Estimated by a model fitted to DFT

When a Be(0001) coating on Y2Si2O7(111) (thortveitite structure) is calculated with ML-estimated r2SCAN+rVV10 (remark: this method failed a lab check: a work of adhesion's change between two substrates), the W_sep is 0.87 J m-2.
When ScS(100) [Fm-3m] covered by Nb2Se3(10-1) [P2_1/m] is calculated with ML-estimated r2SCAN+rVV10, the W_sep is 0.73 J m-2.